| Formula | Symmetry | Case | Theory | Remark | Result |
|---|---|---|---|---|---|
| PdPbF4 | Pmc21 | - | ML-PBEsol+U | without LO-TO splitting | highest-frequency Γ mode without LO–TO splitting 497 1/cm |
| ordered Ta0.5Nb0.5Ni3 | Pmm2 | - | ML-r2SCAN | - | elastic shear modulus 85 GPa |
| glassy Nb0.28Ge0.35As0.2Sb0.17 | - | - | ML-r²SCAN with HSE06's shift | a learned potential made the glass; this method failed a lab check | predicted E_g (Tauc) 1.41 eV |
| GaCu47Ge6(001) slab | P1 | - | ML-RPBE | - | RPBE-calculated adsorption energy E_ads for CO -0.41 eV |
| Cd2TiO4 | Pnma | - | ML-r²SCAN, quasi-harmonic to first order | - | mean linear thermal expansion coefficient at room temperature from r2SCAN 6.7 ×10⁻⁶ K⁻¹ |
| AlTi4N3(0001) on top of Hf2N2S(0001) | - | - | ML-r²SCAN+rVV10 with HSE06 band edges | this method failed a lab check | E_c − E_F at the interface -0.20 eV |
| MgHfO2F2 | Cmmm | Va_F migration, ion charge: -1, path: the easiest | ML-r²SCAN on a learned potential's paths | - | E_mig 0.84 eV |
| La6AuCo5 | C2/m | - | ML-r²SCAN+rVV10 | - | predicted energy gap 0.00 eV |